Formula	Space group	Method	Remark	Result
Ga4CaNiSc2	Amm2	ML-r²SCAN	-	crystal binding energy relative to isolated atoms 3.9 eV atom⁻¹
non-crystalline Ge18Ga27Te55	-	ML-r2SCAN+rVV10	a learned potential made the glass	mean coordination number (MCN) 3
KNdW2O8	I-4	ML-r2SCAN shifted to the HSE06 gap	-	Abbe number V_d 38
Rh2Co4ZnHf	Pm-3m	ML-r²SCAN	-	σ_abs/V for a small spherical nanoparticle in water at λ = 400–700 nm 13 μm²/μm³
Ir3ZnBa4O12	R-3m	ML-r²SCAN	-	spectral width of the indefinite-permittivity range 0.00 eV
Si0.25Ge0.75/Si0.5625Ge0.4375 heterojunction on a (001) Si substrate	-	ML-HSE06 + SOC	-	estimated band gap E_g of the first layer 0.6 eV
Ta2YHf3O9	P6_3/mmc	ML-r²SCAN	-	n-type DOS effective mass 4 m0
IrMgSe2O8	F222	ML-r2SCAN+U	-	longitudinal speed of sound 4.4 km/s